AcGa2Al [Pnma]
functional: ML-r2SCAN meta-GGA
electronic DOS g(EF): 0.220 per eV per atom

SrHf4ZnAu7 intermetallic [P-1]
functional: ML-r2SCAN meta-GGA
electronic DOS g(EF): 0.498 per eV per atom

barium gold platinum antimonide (Ba2Au3PtSb4) [P-4m2]
functional: ML-r2SCAN meta-GGA
electronic DOS g(EF): 0.386 per eV per atom

O5Rh6Zn [Immm]
functional: ML-r2SCAN meta-GGA
electronic DOS g(EF): 0.440 per eV per atom

Ca2Ti3Be3Sn5C2 [P21/m]
functional: ML-r2SCAN meta-GGA
electronic DOS g(EF): 0.291 per eV per atom

Sc3O2Mo2 [C2/m]
functional: ML-r2SCAN meta-GGA
electronic DOS g(EF): 0.396 per eV per atom

Th3N2 [P-3m1]
functional: ML-r2SCAN meta-GGA
electronic DOS g(EF): 0.63 per eV per atom

HfSc3Mn2Zn6 intermetallic [I4/m]
functional: ML-r2SCAN meta-GGA
electronic DOS g(EF): 0.512 per eV per atom

La2PtZn2 [Immm]
functional: ML-r2SCAN meta-GGA
electronic DOS g(EF): 0.79 per eV per atom

LaInGa6 intermetallic [P4/mmm]
functional: ML-r2SCAN meta-GGA
electronic DOS g(EF): 0.304 per eV per atom

potassium barium germanide (KBa4Ge5) [Cmcm]
functional: ML-DFT (PBEsol)
electronic DOS g(EF): 0.383 per eV per atom

CaBaMg intermetallic [I4mm]
functional: ML-r2SCAN meta-GGA
electronic DOS g(EF): 0.93 per eV per atom